# Surrogate-model predictions for known or invented materials (not first-principles results)

Compound & Symmetry & Case & Functional & Remark & Result \\
\hline
In0.375Ga0.625As0.9375Sb0.0625–Mg0.6875Zn0.3125Se heterointerface grown on InP(001) & - & - & ML-HSE06 with spin–orbit coupling & this method failed a lab check & ΔE_v (In0.375Ga0.625As0.9375Sb0.0625 relative to Zn0.3125Mg0.6875Se) 1.59 eV \\
AlMg3(211) surface & Pm-3n & - & ML-r²SCAN & - & γ_surf 0.74 J/m² \\
NiHC2O3 & P21/c & - & ML-r²SCAN & - & m_e* 8.5 m_0 \\
amorphous Mg42Se23Ta35 & - & - & ML-r2SCAN+rVV10 & a learned potential made the glass & gravimetric density 7.04 g/cm3 \\
W2MoZn2AlO11 & P-42m & - & ML-r2SCAN+U & - & bulk modulus K 207 GPa \\
Hf2Zr(100) surface & Cmmm & - & an ML model of the study of adsorption in HSE06+D4 (starting from r2SCAN's structures) & - & H adsorption energy (HSE06+D4) -1.09 eV \\
dialuminum tritelluride (Al2Te3) & C2/m & sodium on the aluminum site, in the growth that favours it most & ML-r2SCAN+rVV10 with HSE06 band edges & further charges may be stable & ΔH_f (E_F = E_VBM + E_g/2) 1.00 eV \\
GaCuGeP3 & P1 & - & ML-r²SCAN & - & intrinsic resistivity at 300 K 35.0 μΩ·cm \\
CuSb2Te(01-12) surface & P-3m1 & - & ML-LDA & - & work function 4.69 eV \\
SrAg6Ge2 & P4/mmm & (001) surface & ML-r2SCAN+rVV10 & - & work function 2.60 eV \\
V(110) bonded to MoB(110) & - & - & ML-r2SCAN+rVV10 & this method failed a lab check & work of separation 5.09 J/m² \\
Ca2Sn2Cu4Y3 & Immm & - & ML-r²SCAN & - & elastic shear modulus 32.3 GPa \\
Ca(111) bonded to BaO(001) & - & - & ML-r2SCAN+rVV10 & this method failed a lab check & work of separation 0.68 J/m² \\
W2BiRbO8 & P-4m2 & - & ML-HSE06 & - & ε_∞ 4.00 \\
K2Te(110) with a LuRh2(100) overlayer, coincidence cell 3 & - & - & ML-r2SCAN+rVV10 with HSE06 band edges & this method failed a lab check & n-type barrier height 0.70 eV \\
GaSb/In0.5625Al0.3125Ga0.125P on GaSb(001) & - & - & ML-HSE06 with spin–orbit coupling & this method failed a lab check & ΔE_c (In0.5625Al0.3125Ga0.125P relative to GaSb) -0.18 eV \\